monoclinic Tm₂OS₂ (No. 14), S/Tm site exchange, charge: 0
functional: ML-r²SCAN
close anti-site pair energy: 7.79 eV

Sr2GaTaO6 (P4/mcc), Ga and Sr on each other's sites, charge: 0
functional: ML-r²SCAN
close anti-site pair energy: 4.87 eV

LiZr (P63/mmc), Li and Zr on each other's sites, charge: 0
functional: ML-r²SCAN
close anti-site pair energy: 0.79 eV

orthorhombic PdP (No. 62), Pd/P site exchange, charge: 0
functional: ML-r²SCAN
close anti-site pair energy: 2.14 eV

cubic HfPtSi (No. 216), Pt/Hf site exchange, charge: 0
functional: ML-r²SCAN
close anti-site pair energy: 5.59 eV

orthorhombic BaRhZn₂ (No. 63), Rh/Zn site exchange, charge: 0
functional: ML-r²SCAN
close anti-site pair energy: 0.88 eV

trigonal Ir₃Si₂ (No. 164), Ir/Si site exchange, charge: 0
functional: ML-r²SCAN
close anti-site pair energy: 4.43 eV

monoclinic Li₃ReO₄ (No. 13), Li/Re site exchange, charge: 0
functional: ML-r²SCAN
close anti-site pair energy: 2.58 eV

orthorhombic Mg₂YPN₄ (No. 31), Y/Mg site exchange, charge: 0
functional: ML-r²SCAN
close anti-site pair energy: 1.47 eV

Ni3Se2 (R32), Ni and Se on each other's sites, charge: 0
functional: ML-r²SCAN
close anti-site pair energy: 4.77 eV

monoclinic KSbSeS (No. 11), Sb/Se site exchange, charge: 0
functional: ML-r²SCAN
close anti-site pair energy: 1.83 eV

Mg3Zn2 (P42/mnm), Mg and Zn on each other's sites, charge: 0
functional: ML-r²SCAN
close anti-site pair energy: 0.54 eV

hexagonal Rb₂Ba₂SbP (No. 187), Rb/Ba site exchange, charge: 0
functional: ML-r²SCAN
close anti-site pair energy: 0.18 eV

trigonal Ba₂CdZnO₂Se₂ (No. 156), Ba/Cd site exchange, charge: 0
functional: ML-r²SCAN
close anti-site pair energy: 2.16 eV

CoMg3 (P42/mnm), Co and Mg on each other's sites, charge: 0
functional: ML-r²SCAN
close anti-site pair energy: 1.20 eV

triclinic Ni₂Co₃O₈ (No. 2), Ni/Co site exchange, charge: 0
functional: ML-r²SCAN+U
close anti-site pair energy: 0.15 eV

monoclinic Rb₂TaCl₄F₂ (No. 12), F/Rb site exchange, charge: 0
functional: ML-r²SCAN+rVV10
close anti-site pair energy: 2.83 eV

Sr3AlGe3Au5 (Pna21), Al and Au on each other's sites, charge: 0
functional: ML-r²SCAN
close anti-site pair energy: 0.50 eV

GdCuGe (P63/mmc), Cu and Ge on each other's sites, charge: 0
functional: ML-r²SCAN
close anti-site pair energy: 1.20 eV

tetragonal Ni₉Sn₂Sb (No. 123), Sb/Ni site exchange, charge: 0
functional: ML-r²SCAN
close anti-site pair energy: 2.17 eV

SrCu5Ga2 (Immm), Ga and Cu on each other's sites, charge: 0
functional: ML-r²SCAN
close anti-site pair energy: 0.26 eV

VNi2Te2 (Pnma), Ni and V on each other's sites, charge: 0
functional: ML-r²SCAN+rVV10
close anti-site pair energy: 1.73 eV

TmNiNb2 (Amm2), Ni and Tm on each other's sites, charge: 0
functional: ML-r²SCAN
close anti-site pair energy: 2.88 eV

Mg2Ag5Sn (Pbam), Sn and Mg on each other's sites, charge: 0
functional: ML-r²SCAN
close anti-site pair energy: 0.40 eV

monoclinic K₂Zn₂Si₈O₁₉ (No. 5), Si/Zn site exchange, charge: 0
functional: ML-r²SCAN
close anti-site pair energy: 2.25 eV

monoclinic Sr₂PdZn₂ (No. 12), Zn/Sr site exchange, charge: 0
functional: ML-r²SCAN
close anti-site pair energy: 2.00 eV

tetragonal MgNiRh₂ (No. 123), Mg/Ni site exchange, charge: 0
functional: ML-r²SCAN
close anti-site pair energy: 0.34 eV

orthorhombic YRhWO₆ (No. 33), Rh/Y site exchange, charge: 0
functional: ML-r²SCAN
close anti-site pair energy: 2.39 eV

rhombohedral Sb₁₄AgS₂ (No. 148), Ag/Sb site exchange, charge: 0
functional: ML-r²SCAN
close anti-site pair energy: 0.48 eV

Y12Zn21Ag8Rh7 (P4/mmm), Ag and Zn on each other's sites, charge: 0
functional: ML-r²SCAN
close anti-site pair energy: -0.09 eV

rhombohedral Mo₆HfO₁₂ (No. 148), Hf/Mo site exchange, charge: 0
functional: ML-r²SCAN
close anti-site pair energy: 0.74 eV

Li3TaO4 (Pmn21), Ta and Li on each other's sites, charge: 0
functional: ML-r²SCAN
close anti-site pair energy: 4.59 eV